## Fm-3m ScAs(100) on I-42m Cu2CdSnTe4(001)
ML-r2SCAN+rVV10 with HSE06 band edges results
remark: this method failed a lab check
n-SBH: 0.19 eV

## NbAs2(001)/Al4C3(0001) stack
ML-r2SCAN+rVV10 with HSE06 band edges results
remark: this method failed a lab check
n-SBH: 0.68 eV

## LaSb(100)/BeO(10-10) stack
ML-r2SCAN+rVV10 with HSE06 band edges results
remark: this method failed a lab check
n-SBH: 4.72 eV

## Im-3m Na(110) on F-43m BeTe(110)
ML-r2SCAN+rVV10 with HSE06 band edges results
remark: this method failed a lab check
n-SBH: 0.98 eV

## Pmmn Cu3Al(001) on P-3m1 CaCd2P2(0001)
ML-r2SCAN+rVV10 with HSE06 band edges results
remark: this method failed a lab check
n-SBH: 1.01 eV

## Mo2B(211)/MgI2(0001) stack, coincidence cell 2
ML-r2SCAN+rVV10 with HSE06 band edges results
remark: this method failed a lab check
n-SBH: 1.02 eV

## Al(111)/PbBi2S4(001) stack, coincidence cell 2
ML-r2SCAN+rVV10 with HSE06 band edges results
remark: this method failed a lab check
n-SBH: -0.36 eV

## Ti(10-10)/InSe(0001) (P-6m2) stack
ML-r2SCAN+rVV10 with HSE06 band edges results
remark: this method failed a lab check
n-SBH: 0.73 eV

## Pm-3n W(100) on Pnma Bi2S3(100)
ML-r2SCAN+rVV10 with HSE06 band edges results
remark: this method failed a lab check
n-SBH: 0.10 eV

## Ta2AlC(0001)/ilmenite-type CaSnO3(0001) stack
ML-r2SCAN+rVV10 with HSE06 band edges results
remark: this method failed a lab check
n-SBH: 0.03 eV

## Cmcm TiSi2(010) on R-3m CaCN2(01-12)
ML-r2SCAN+rVV10 with HSE06 band edges results
remark: this method failed a lab check
n-SBH: 1.54 eV

## DyH2(111)/Al5C3N(0001) stack
ML-r2SCAN+rVV10 with HSE06 band edges results
remark: this method failed a lab check; 4f levels left out
n-SBH: 0.37 eV